Crystal  Method  Remark  Estimated optical band gap E_g from the Tauc plot [eV]
amorphous Al oxynitride with 90% N  ML-r2SCAN with HSE06's shift  a learned potential made the glass; this method failed a lab check  3.8
glassy Ta0.4Ti0.26Zr0.25Y0.09O2.16  ML-r2SCAN with HSE06's shift  a learned potential made the glass; this method failed a lab check  4.4
glassy Se0.85Ge0.08In0.07  ML-r2SCAN with HSE06's shift  a learned potential made the glass; this method failed a lab check  1.4
glassy Hf0.82Mg0.18O1.82  ML-r2SCAN with HSE06's shift  a learned potential made the glass; this method failed a lab check  5.5
glassy Te0.51S0.43Sb0.06  ML-r2SCAN with HSE06's shift  a learned potential made the glass; this method failed a lab check  0.7
glassy Si0.83B0.14Al0.03O1.92  ML-r2SCAN with HSE06's shift  a learned potential made the glass; this method failed a lab check  8.1
glassy silicon aluminum hafnium oxynitride (Si0.46Al0.46Hf0.08O1.244N0.351)  ML-r2SCAN with HSE06's shift  a learned potential made the glass; this method failed a lab check  5.1
melt-quenched amorphous 30.1Ga2O3·52.9HfO2·8.8Na2O·8.1B2O3  ML-r2SCAN with HSE06's shift  a learned potential made the glass; this method failed a lab check  4.9